# Output of a DFT surrogate for real and hypothetical materials

## Zr₂NbAg (Ama2, orthorhombic)
ML-r2SCAN meta-GGA results
bare plasma frequency ωpl: 3.14 eV

## crystalline PdZn on amorphous Al2O3 with 4.5 O/nm² between them
ML-r2SCAN meta-GGA results
remark: a learned potential made the glass
work of separation with slabs frozen at the interface geometry: 2.71 J/m2

## tetragonal In(101)/tetragonal BaMoO₄(101) interface
ML-r2SCAN+rVV10 with HSE06 band edges results
remark: this method failed a lab check
barrier height ΦBn: 1.31 eV

## Ni₂ZnGe₃ (C222₁, orthorhombic)
ML-r2SCAN meta-GGA results
estimated Eg: 0.00 eV

## bilayer Ta₂CrS₆
ML-r2SCAN+rVV10 results
remark: this method failed a lab check
ideal work of separation: 0.335 J/m2

## CaScMgGa₂Si₃O₁₂(OH) (P2₁/m, monoclinic), absolute temperature 300 K
ML-r2SCAN meta-GGA results
monoisotopic lattice thermal conductivity: 4.0 W/m·K

## Nb₃Ir on an InAs(001) substrate
ML-r2SCAN meta-GGA results
interface energy: 0.76 J/m2

## Be₃Sn₃Te₂₂Mo₆Au₆ (R3m, rhombohedral)
ML-r2SCAN+rVV10 results
shear modulus of elasticity: 22.1 GPa